Approximate values: calculated results with some random noise added.

What does approximate HSE06 give for the binding energy E_b (B_{Al}^0 + S_{N}^1+ → (B_{Al}–S_{N})^1+, positive means attraction) of the B–S complex (B_{Al}–S_{N}) in wurtzite AlN (P6_3mc)? 1.10 eV.
Approximate PBE0 puts the binding energy E_b (Be_{Ga}^0 + Fe_{Ga}^0 → (Be_{Ga}–Fe_{Ga})^0, positive means attraction) for Be on Ga's site next to Fe on Ga's site in beta-Ga2O3 (C2/m) at about 0.2 eV.
In this work, the binding energy E_b (In_{Zn}^1+ + Vac_{O}^2+ → (In_{Zn}–Vac_{O})^3+, positive means attraction) for the In–vacancy complex (In_{Zn}–Vac_{O}) in wurtzite ZnO at the approximate PBE0 level is -0.88 eV.
In the approximate HSE06 description of the Ge–S complex (Ge_{Ga}–S_{N}) in wurtzite GaN (P6_3mc), the binding energy E_b (E_F at the CBM, positive means attraction) is about -0.64 eV.
Checked the approximate HSE06 binding energy E_b (H_{i}^1- + H_{i}^1- → (H_{i}–H_{i})^2-, positive means attraction) for the H–H complex (H_{i}–H_{i}) in orthorhombic Si2N2O (Cmc2_1) (remark: the host may rearrange around H_i–H_i(-2)) and got about 0.32 eV.
For a system consisting of the Al–vacancy complex (Al_{Ge}–Vac_{O}) in rutile GeO2 (P4_2/mnm), the approximate PBE0 binding energy E_b (Al_{Ge}^1- + Vac_{O}^0 → (Al_{Ge}–Vac_{O})^1-, positive means attraction) is about 0.0 eV.
Within approximate r2SCAN, the binding energy E_b (O_{C}^2+ + Sc_{Si}^1- → (O_{C}–Sc_{Si})^1+, positive means attraction) for O on C's site next to Sc on Si's site in 4H-SiC (P63mc) comes to 2.63 eV.
Estimated binding energy E_b (As_{Si}^1+ + B_{C}^1- → (As_{Si}–B_{C})^0, positive means attraction) for the As–B complex (As_{Si}–B_{C}) in 4H-SiC (approximate HSE06): about 0.8 eV.
Note that the approximate PBE0 binding energy E_b (Ge_{Zr}^0 + O_{i}^2+ → (Ge_{Zr}–O_{i})^2+, positive means attraction) for the Ge–O complex (Ge_{Zr}–O_{i}) in monoclinic ZrO2 (P2_1/c) is 0.5 eV.
